LiY2AgS4 (P2/m) | ML-DFT (r2SCAN) | splitting of the top two valence bands 0.156 eV
CaAl2Cl8 (I41/acd) | ML-r2SCAN+rVV10 | splitting of the top two valence bands 0.001 eV
NaCPH6I3 (Pm) | ML-r2SCAN+rVV10 | splitting of the top two valence bands 0.022 eV
P12H14N4S2 (P-1) | ML-r2SCAN+rVV10 | splitting of the top two valence bands 0.081 eV
Na2Pb2SnSe6 (C2/m) | ML-r2SCAN+rVV10 | splitting of the top two valence bands 0.465 eV
rubidium tetraselenotungstate (Pnma) | ML-r2SCAN+rVV10 | splitting of the top two valence bands 0.003 eV
ScAs4 (P41212) | ML-DFT (r2SCAN) | splitting of the top two valence bands 0.001 eV
Ca6Sb3P (P21/c) | ML-r2SCAN+rVV10 | splitting of the top two valence bands 0.005 eV
K2BaTiTe4 (I-42m) | ML-r2SCAN+rVV10 | splitting of the top two valence bands 0.076 eV
La6Ni4Pt2O15 (P3m1) | ML-DFT (r2SCAN) | splitting of the top two valence bands 0.009 eV
NaAlSi2N4 (Pc) | ML-r2SCAN+rVV10 | splitting of the top two valence bands 0.155 eV
Mg2Ti3O8 (R-3m) | ML-DFT (r2SCAN) | splitting of the top two valence bands 0.018 eV
Ru(CO)6(AsF4)2 (I4/m) | ML-r2SCAN+rVV10 | splitting of the top two valence bands 0.000 eV
RhI2Cl (C2/m) | ML-r2SCAN+rVV10 | splitting of the top two valence bands 0.258 eV
Rb3Cd2AsO6 (P1) | ML-DFT (r2SCAN) | splitting of the top two valence bands 0.048 eV
V2CdSiSe3S (Cm) | ML-DFT (r2SCAN) | splitting of the top two valence bands 0.037 eV